Compound, Functional, Result
"Si1−xGex (x = 0.75)–Sn heterointerface, strained to Si0.6875Ge0.3125 (001)", ML-HSE06 + SOC, estimated energy gap of Si0.25Ge0.75 0.8 eV
GaN/In0.3125Al0.6875N on Al0.25Ga0.75N(0001), ML-HSE06 + SOC, estimated energy gap of GaN 3.3 eV